Approximate values from a learned model for possibly hypothetical materials

ML-r2SCAN+rVV10 gives monolayer PtTe2 on Cd(10-10) a work per unit area to rigidly separate the interface of 0.52 J/m2.

ML-r2SCAN+rVV10 predicts that the Ti₂CCl₂–1L-SnS₂ interface has a work per unit area to rigidly separate the interface of 0.23 J/m2.